Surrogate-model predictions

Formula	Method	Remark	Work of separation [J/m²]
W(100) (Im-3m) covered by Ta2Ni(101) (I4/mcm)	ML-predicted r2SCAN+rVV10	-	6.13
Fddd TiSi2(111) on P6/mmm NbAu2(11-20)	ML-predicted r2SCAN+rVV10	-	2.99
Nb(110) (Im-3m) covered by NbAs(001) (I41md)	ML-predicted r2SCAN+rVV10	-	4.76
P63/mmc Nb2GaC(0001) on P-6m2 ZrTe(11-20)	ML-predicted r2SCAN+rVV10	-	2.74
TbMg(100) (Pm-3m) covered by ScGe2(021) (Cmcm)	ML-predicted r2SCAN+rVV10	-	2.71
ZnS(110) (F-43m) covered by ScSi(001) (Cmcm)	ML-predicted r2SCAN+rVV10	this method failed a lab check: work of separation	1.09
Fd-3m NdPt2(110) on Pm-3m TmMg(100)	ML-predicted r2SCAN+rVV10	-	3.71
CoSi2(111) (Fm-3m) covered by Ta2AlC(0001) (P63/mmc)	ML-predicted r2SCAN+rVV10	-	4.52
Pnnm CuSe2(101) on R-3m NaLuS2(10-14)	ML-predicted r2SCAN+rVV10	this method failed a lab check: work of separation	0.42
TaN(10-10) (P-62m) covered by Ru2Si(001) (Pnma)	ML-predicted r2SCAN+rVV10	-	4.39
LiCl(100) (Fm-3m) covered by NiSi(001) (Pnma)	ML-predicted r2SCAN+rVV10	this method failed a lab check: work of separation	0.36
HfS2(0001) (P-3m1) covered by Ti3Se4(10-10) (P63/m)	ML-predicted r2SCAN+rVV10	this method failed a lab check: work of separation	1.04